Calculated results with some random noise added

approximate HSE06 run on polar orthorhombic HfO2, Sc on the Hf sublattice in the first coordination shell of Si on the Hf sublattice finished: energy gain upon Sc_Hf(-1) + Si_Hf(-2) → Sc_Hf–Si_Hf(-3) = -0.12 eV
approximate HSE06 run on MgO [Fm-3m], nearest-neighbor pair of substitutional fluorine on the oxygen sublattice and an aluminum atom occupying a magnesium site finished: E_B (neutral) = 0.99 eV